an ML model of a learned potential predicts that non-crystalline arsenic-antimony-tellurium-selenium (14 at.% As, 8 at.% Sb, 10 at.% Te and 68 at.% Se) has a mass per unit volume of 4.61 g/cc.